ML estimates for known or invented materials (not first-principles results)

When La3MgPd (space group P31m) is calculated with ML-DFT (r2SCAN), the estimated VBM–CBM gap is 0.00 eV.

We ran ML-DFT (r2SCAN) on orthorhombic Co5 Cu1 Sr6 (space group #71) and found that its estimated VBM–CBM gap is 0.00 eV.

We ran ML-DFT (r2SCAN) on hexagonal Si6 Ta3 V7 (space group #189) and found that its estimated VBM–CBM gap is 0.00 eV.

When tetragonal Ag5 Ca3 La4 Pt1 Zn4 (space group #99) is calculated with ML-DFT (r2SCAN), the estimated VBM–CBM gap is 0.00 eV.